Estimated by a model fitted to DFT

With estimated HSE06, we obtain for the Mn interstitial immediately neighbouring substitutional Sc on the Hf site in monoclinic HfO2 a fixed-charge binding energy (q = +1) of 0.87 eV. Calculations on the Nb-on-Al substitution immediately neighbouring one Ge atom in place of a host Al atom in θ-Al2O3 with surrogate HSE06 yield an energy gain upon Ge_Al(-1) + Nb_Al(0) → Ge_Al–Nb_Al(-1) of 0.54 eV.